Estimated by a model fitted to DFT

Formula, Space group, System, Theory, Result
monoclinic HfO2, P21/c, W on Hf's site next to interstitial Cu, ML-predicted HSE06, Eb for W_Hf^•• + Cu_i^• → (W_Hf-Cu_i)^••• (positive means attraction) -0.03 eV
h-BN, P63/mmc, interstitial Cu next to interstitial Fe, ML-predicted HSE06, Eb for EF at the CBM (positive means attraction) 1.62 eV
HfZrO4, Pc, "zirconium divacancy (V_Zr–V_Zr), an ordered alloy", ML-HSE06, Eb for V_Zr′ + V_Zr′ → (V_Zr-V_Zr)′′ (positive means attraction) 1.42 eV
rutile GeO2, P42/mnm, Be–Cd defect pair (Be_Ge–Cd_Ge), surrogate HSE06, Eb for EF at the CBM (positive means attraction) -1.38 eV
diamond cubic Si, Fd-3m, Al on Si's site next to interstitial Mn, ML-estimated HSE06, Eb for Al_Si′ + Mn_i^•• → (Al_Si-Mn_i)^• (positive means attraction) 1.2 eV
GaN, -, Ag–O defect pair (Ag_Ga–O_N), estimated HSE06, Eb for Ag_Ga′ + O_N^• → (Ag_Ga-O_N)^× (positive means attraction) 1.18 eV